Machine-learning estimates, not calculations

We ran ML-estimated r²SCAN+rVV10 on the Pb(001)–FeB-type ZrSi(111) interface (remark: this method has passed no lab check, and failed one on pairs that react) and found that its interface separation energy is 1.38 J m-2.
We ran ML-estimated r²SCAN+rVV10 on NbRh3(100) [Pm-3m] on top of BaO(100) [Fm-3m] (remark: this method failed a lab check: work of separation) and found that its work of separation per unit area is 2.35 J m-2.
When WC(10-10) [P-6m2] on top of RbSmSe2(10-14) [R-3m] is calculated with ML-estimated r²SCAN+rVV10 (remark: this method failed a lab check: work of separation), the work of separation per unit area is 0.9 J m-2.
When Ti5Si3(10-10) [P63/mcm] on top of Bi2Ru2O7(110) [Fd-3m] is calculated with ML-estimated r²SCAN+rVV10, the work of separation per unit area is 5.3 J m-2.
When the Ce(111)–K2NiF4-type Sr2TiO4(001) interface is calculated with ML-estimated r²SCAN+rVV10 (remark: this method failed a lab check: a work of adhesion's change between two substrates), the interface separation energy is 1.69 J m-2.
We ran ML-estimated r²SCAN+rVV10 on Bi2Ru2O7(110) [Fd-3m] on top of LuRh2(110) [Fd-3m] and found that its work of separation per unit area is 3.5 J m-2.
We ran ML-estimated r²SCAN+rVV10 on Ni3Sn4(100) [C2/m] on top of YbSi2(11-20) [P6/mmm] and found that its work of separation per unit area is 2.45 J m-2.
When Hf3Si2(100) [P4/mbm] on top of Pt2Si(101) [I4/mmm] is calculated with ML-estimated r²SCAN+rVV10, the work of separation per unit area is 3.79 J m-2.
We ran ML-estimated r²SCAN+rVV10 on Fm-3m Pd(110) on Pnma GdAlO3(001) (remark: this method failed a lab check: work of separation) and found that its work of separation per unit area is 1.83 J m-2.
We ran ML-estimated r²SCAN+rVV10 on HgIn(11-20) [R-3m] on top of V2O5(001) [P21/m] (remark: this method failed a lab check: work of separation) and found that its work of separation per unit area is 0.97 J m-2.
We ran ML-estimated r²SCAN+rVV10 on MnGa(001) [P4/mmm] on top of Cu2CdSnS4(001) [I-42m] (remark: this method failed a lab check: work of separation) and found that its work of separation per unit area is 2.26 J m-2.
We ran ML-estimated r²SCAN+rVV10 on BaSiF6(10-10) [R-3m] on top of Tl2PtCl6(100) [Fm-3m] and found that its work of separation per unit area is 0.41 J m-2.